According to ML-r2SCAN+rVV10, amorphous In0.35Zn0.33Sn0.16Mg0.16O1.33 (remark: a learned potential made the glass) has a mass density ρm of 6.03 g/cc.

According to ML-r2SCAN+rVV10, amorphous Zn0.55La0.25Al0.2O1.23 (remark: a learned potential made the glass) has a mass density ρm of 5.33 g/cc.

According to ML-r2SCAN+rVV10, amorphous B0.5Hf0.29Ta0.21O1.86 (remark: a learned potential made the glass) has a mass density ρm of 5.69 g/cc.

According to ML-r2SCAN+rVV10, amorphous Te0.63Ba0.37O1.63 (remark: a learned potential made the glass) has a mass density ρm of 5.29 g/cc.

At the ML-r2SCAN+rVV10 level, amorphous S0.43Ge0.35In0.22 (remark: a learned potential made the glass) shows a mass density ρm of 4.50 g/cc.

At the ML-r2SCAN+rVV10 level, amorphous La0.39Si0.35Hf0.21Zr0.05O1.8 (remark: a learned potential made the glass) shows a mass density ρm of 5.65 g/cc.

According to ML-r2SCAN+rVV10, amorphous Se0.54Ag0.23Te0.2As0.03 (remark: a learned potential made the glass) has a mass density ρm of 6.01 g/cc.

At the ML-r2SCAN+rVV10 level, amorphous Te0.49La0.32Al0.19 (remark: a learned potential made the glass) shows a mass density ρm of 5.55 g/cc.

At the ML-r2SCAN+rVV10 level, amorphous Ta0.37Hf0.25Ti0.21W0.17O2.35 (remark: a learned potential made the glass) shows a mass density ρm of 6.90 g/cc.

According to ML-r2SCAN meta-GGA, amorphous Zr60Pd26N14 (remark: a learned potential made the glass) has a mass density ρm of 7.64 g/cc.

According to ML-r2SCAN+rVV10, amorphous Si50Cu28Al22 oxynitride with 34% N (remark: a learned potential made the glass) has a mass density ρm of 3.32 g/cc.

According to ML-r2SCAN+rVV10, amorphous Ga44Hf24In22Sn10 oxide (remark: a learned potential made the glass) has a mass density ρm of 6.87 g/cc.

At the ML-r2SCAN+rVV10 level, amorphous Hf44Lu43La13 oxide (remark: a learned potential made the glass) shows a mass density ρm of 8.93 g/cc.

According to ML-r2SCAN+rVV10, amorphous P0.51Lu0.36Y0.13O2.01 (remark: a learned potential made the glass) has a mass density ρm of 5.13 g/cc.

According to ML-r2SCAN+rVV10, amorphous Si21Sb79 (remark: a learned potential made the glass) has a mass density ρm of 5.46 g/cc.

According to ML-r2SCAN+rVV10, amorphous Ga0.77Mg0.23O1.38 (remark: a learned potential made the glass) has a mass density ρm of 4.77 g/cc.

At the ML-r2SCAN+rVV10 level, amorphous Bi0.84Zr0.11Se0.05 (remark: a learned potential made the glass) shows a mass density ρm of 7.86 g/cc.

According to ML-r2SCAN+rVV10, amorphous P21Ga10Se55Ni14 (remark: a learned potential made the glass) has a mass density ρm of 4.26 g/cc.

According to ML-r2SCAN+rVV10, amorphous Zr0.66Ta0.34O2.17 (remark: a learned potential made the glass) has a mass density ρm of 6.48 g/cc.

At the ML-r2SCAN meta-GGA level, Ni0.63Nb0.29Co0.05Zr0.03 glass (remark: a learned potential made the glass) shows a mass density ρm of 8.89 g/cc.

At the ML-r2SCAN+rVV10 level, amorphous Pd87Hf13 oxide (remark: a learned potential made the glass) shows a mass density ρm of 6.63 g/cc.

At the ML-r2SCAN+rVV10 level, amorphous Sn70W30 oxide (remark: a learned potential made the glass) shows a mass density ρm of 6.45 g/cc.

At the ML-r2SCAN+rVV10 level, amorphous Si0.31Te0.29Sn0.21Zr0.19 (remark: a learned potential made the glass) shows a mass density ρm of 5.33 g/cc.

According to ML-r2SCAN+rVV10, amorphous Te0.65As0.29Se0.06 (remark: a learned potential made the glass) has a mass density ρm of 5.42 g/cc.